# Machine-learning estimates for possibly hypothetical materials (not simulated directly)

Calculations on triclinic Ba3Be4CaMn4P8 [P-1, no. 2] with ML-DFT (r2SCAN) yield a conduction-band effective mass of 0.91 m0. Calculations on hexagonal NbRh (10-10) [P63/mmc, no. 194] with ML-DFT (r2SCAN) yield an E_vac − EF of 4.40 eV.